Values estimated by a neural network for real and hypothetical materials.

| formula | space group | method | shear modulus μ [GPa] |
|---|---|---|---|
| ordered CsK0.5Rb0.5SiTe3 | Fmmm | ML-r²SCAN+rVV10 | 6 |
| Ca2Mn2Ga3 | Pmm2 | ML-r2SCAN | 36 |
| W5ZrC4 | C2/m | ML-r2SCAN | 162 |
| ordered Zn0.5Cd4.5SnAs4P2 | Pnma | ML-r²SCAN+rVV10 | 27 |
| MgZn2Se3 | Cmc21 | ML-r2SCAN | 24 |
| RbBaGdW3O12 | Cc | ML-r²SCAN+U | 41 |
| Zr3NiC | C2/c | ML-PBEsol | 58 |
| CrReB4 | Pmma | ML-r2SCAN | 249 |